Surrogate-model predictions

| Crystal | Functional | Remark | Ideal work of separation [J/m2] |
|---|---|---|---|
| orthorhombic Ag3Sn (021)/tetragonal LaCuOS (101) interface | ML-r²SCAN+rVV10 | this method failed a lab check: work of separation | 0.81 |
| cubic CoAl (110)/orthorhombic Sc2Te3 (001) interface | ML-r²SCAN+rVV10 | this method failed a lab check: work of separation | 1.71 |
| hexagonal BeO (11-20)/orthorhombic LiC (101) interface | ML-r²SCAN+rVV10 | - | 0.38 |
| In(101) on Zr-ended Zr2SnC(0001) (211 MAX structure) | ML-r²SCAN+rVV10 | this method has passed no lab check, and failed one on pairs that react | 3.13 |
| B3 AlSb (100)/cuprite Cu2O (110) interface | ML-r²SCAN+rVV10 | - | 2.15 |
| cubic LaMg2 (100)/chalcopyrite CuAlTe2 (001) interface | ML-r²SCAN+rVV10 | this method failed a lab check: work of separation | 2.25 |
| CsCl-type HoRh (111)/palmierite-type Ba3P2O8 (0001) interface | ML-r²SCAN+rVV10 | this method failed a lab check: work of separation | 0.89 |
| body-centered tetragonal Pa (101)/Cu3Au-type VIr3 (111) interface | ML-r²SCAN+rVV10 | - | 5.28 |